amorphous Al<sub>11.2</sub>Ti<sub>8.8</sub>Ta<sub>7.1</sub>Si<sub>6.8</sub>O<sub>66</sub> by ML-r2SCAN with HSE06's shift (remark: a learned potential made the glass; this method failed a lab check) → predicted E<sub>g</sub> (Tauc) 4.43 eV
amorphous Cu62La24Si14 oxide by ML-r2SCAN with HSE06's shift (remark: a learned potential made the glass; this method failed a lab check) → predicted E<sub>g</sub> (Tauc) 3.80 eV
amorphous La<sub>15.2</sub>Ta<sub>12.4</sub>Si<sub>4.8</sub>Ba<sub>2.1</sub>O<sub>65.5</sub> by ML-r2SCAN with HSE06's shift (remark: a learned potential made the glass; this method failed a lab check) → predicted E<sub>g</sub> (Tauc) 5.22 eV
amorphous Ta<sub>20.3</sub>Te<sub>6.3</sub>Ba<sub>5.1</sub>O<sub>68.4</sub> by ML-r2SCAN with HSE06's shift (remark: a learned potential made the glass; this method failed a lab check) → predicted E<sub>g</sub> (Tauc) 4.34 eV
amorphous silver-germanium-tellurium (34 at.% Ag, 14 at.% Ge and 52 at.% Te) by ML-r2SCAN with HSE06's shift (remark: a learned potential made the glass; this method failed a lab check) → predicted E<sub>g</sub> (Tauc) 0.45 eV
amorphous Zr45Nb34Hf21 oxide by ML-r2SCAN with HSE06's shift (remark: a learned potential made the glass; this method failed a lab check) → predicted E<sub>g</sub> (Tauc) 4.38 eV
amorphous Hf81Al10Zr9 oxide by ML-r2SCAN with HSE06's shift (remark: a learned potential made the glass; this method failed a lab check) → predicted E<sub>g</sub> (Tauc) 5.42 eV
amorphous Ta<sub>16.2</sub>Si<sub>8.3</sub>Y<sub>7.3</sub>O<sub>68.2</sub> by ML-r2SCAN with HSE06's shift (remark: a learned potential made the glass; this method failed a lab check) → predicted E<sub>g</sub> (Tauc) 5.00 eV
amorphous Nb<sub>19</sub>Ti<sub>5.4</sub>Si<sub>3.6</sub>Zr<sub>2.1</sub>O<sub>69.8</sub> by ML-r2SCAN with HSE06's shift (remark: a learned potential made the glass; this method failed a lab check) → predicted E<sub>g</sub> (Tauc) 4.21 eV
amorphous Ta<sub>22</sub>Ti<sub>4.7</sub>Si<sub>3</sub>O<sub>70.3</sub> by ML-r2SCAN with HSE06's shift (remark: a learned potential made the glass; this method failed a lab check) → predicted E<sub>g</sub> (Tauc) 4.51 eV
amorphous Nb<sub>13.7</sub>Ge<sub>9.9</sub>Si<sub>7.5</sub>O<sub>68.9</sub> by ML-r2SCAN with HSE06's shift (remark: a learned potential made the glass; this method failed a lab check) → predicted E<sub>g</sub> (Tauc) 4.64 eV
amorphous Si<sub>28.2</sub>Al<sub>8</sub>O<sub>54.9</sub>N<sub>8.9</sub> by ML-r2SCAN with HSE06's shift (remark: a learned potential made the glass; this method failed a lab check) → predicted E<sub>g</sub> (Tauc) 6.13 eV